At the ML-r2SCAN level, Na₂BiSbO₆ in R3 shows an energy separation between the two highest valence bands of 0.007 eV.

According to ML-r2SCAN, LaSmTlInGa₂ in P2/c has an Im ε_inter at ħω = 3 eV of 16.2.

According to ML-r2SCAN, Rb₃V₅O₁₄ in P31m has a maximum longitudinal piezoelectric strain constant of 17.8 pC/N.

According to ML-r2SCAN, Ti₈C₄O₃P in R3̄m has a L* (CIELAB colour) of 70.4.

According to ML-r2SCAN, KMn₄Ni₈Rh₃ in P4/mmm has an Im ε_inter at ħω = 2 eV of 23.0.

According to ML-r2SCAN, SrK₂F₄ in C2/m has a Young's modulus E of 40.8 GPa.

According to ML-r2SCAN, Sr₄TiTa₃N₈ in R3̄m has a highest plasma frequency ωp in any direction of 4.57 eV.

According to ML-r2SCAN shifted to the HSE06 gap, Sr₃Cu₂Fe₂O₅Te₂ in I4/mmm has an ordinary refractive index at 589 nm of 2.83.

At the ML-r2SCAN level, Ta₃Pt₄Ga₂ in C2/m shows a 11 component of the elastic stiffness tensor in Voigt notation of 343 GPa.

At the ML-r2SCAN+U level, Mn₂GeSi₄O₁₂ in C2 (at 300 kelvin) shows a median phonon MFP for thermal transport of 12.5 nm.

At the ML-r2SCAN+rVV10 level, CdS(100) (F4̄3m) on BaO₂(001) (I4/mmm) shows an interface dipole Δ of 0.94 eV.

At the ML-r2SCAN level, YNiGa₂Al₄ in P4/mmm shows an average interband contribution to Im(ε) in the 800–2500 nm range of 32.0.

At the ML-HSE06 + spin-orbit coupling level, the junction between GaAs and InAs₁₋ₓPₓ (x = 0.125), strained to InP (001) shows a predicted bandgap of the first layer of 0.65 eV.

At the ML-r2SCAN+rVV10 level, Ho₄Bi₃ in I4̄3d shows a Poisson's ratio (μ) of 0.284.

At the ML-r2SCAN level, LaPd₃GaB in Cmcm shows a mass density of 8.50 g/cm³.

At the ML-r2SCAN level, Ba₅Ir₂Al₃Ge in P6̄m2 shows a vm of 1.76 km s⁻¹.

According to ML-r2SCAN+rVV10, HgI2 in P-3m1 has a universal anisotropy factor AU of 1.28.

At the ML-r2SCAN level, Pt₆InAs in P4/mmm shows a highest plasma frequency ωp in any direction of 2.76 eV.

According to ML-r2SCAN shifted to the HSE06 gap, Al(OH)₃ in R3̄ has a direct optical absorption onset E_onset at 10 μm⁻¹ of 8.94 eV.

At the ML-r2SCAN level, Ba₂MgY₂O₆ in I4/mmm shows a hole-polaron binding energy Eb of 250 meV.

At the ML-r2SCAN level, MgV₂Zn₂Ga₂ in R3̄m shows a density of states at the Fermi level with spin-orbit coupling of 0.250 per eV per atom.

At the ML-r2SCAN level, PAl₃ in Pm3̄m shows a transverse wave speed cT of 3.58 km s⁻¹.

At the ML-r2SCAN level, ZnBaF₄ in Cmmm shows a 33 component of the elastic stiffness tensor in Voigt notation of 123 GPa.

At the ML-r2SCAN level, Ir4AlGa5 in P4/mmm shows a R at λ = 450 nm of 47.8 %.

According to ML-r2SCAN, GeFeAgSb₂ in I4̄m2 has an Im ε_inter at ħω = 2 eV of 25.9.

According to ML-r2SCAN+rVV10, Nb₂V₈Cu₂Te₆Rh₁₁ in R3̄m has an Im ε_inter at ħω = 5 eV of 9.1.

According to ML-r2SCAN, Mg3Cu3Ag2Sn3Pd3Ru3 in I4/mmm has an E_coh per atom of 3.97 eV per atom.

According to ML-r2SCAN+rVV10, amorphous Ca₁₄B₂₀N₃₉H₂₇ (ρ = 2.367 g/cm³) (remark: a learned potential made the glass; the potential biases the coordination) has a CN_avg of 4.5.

According to ML-r2SCAN, Li₂PtO₂ in Immm has a predicted smallest direct band-gap energy Eg,dir of 2.20 eV.

According to ML-r2SCAN, Sr₂Hf₂Ta₂Sn₂Pt₃ in I4/mmm has a R at λ = 550 nm of 44.1 %.

According to ML-r2SCAN, FeSrTa₂O₆(OH) in Ama2 has a predicted band gap including spin-orbit coupling of 1.38 eV.

According to ML-r2SCAN+U, BaNi(SO4)2 in R-3 has a mh* along c of 7.6 m_e.